Machine-learning estimates, not calculations

{"compound": "In2O3", "space_group": "Ia-3", "system": "Na migration by the vacancy mechanism, bixbyite, on In's site, paired with a vacancy of In, charge -5", "method": "ML-estimated r2SCAN", "kinetic barrier to long-range diffusion [eV]": 1.91}
{"compound": "GaSb", "space_group": "F-43m", "system": "nickel migration by the vacancy mechanism, zinc-blende, on Ga's site, paired with a vacancy of Ga, charge 0", "method": "surrogate HSE06", "energy barrier for diffusion (excluding formation) [eV]": 1.51}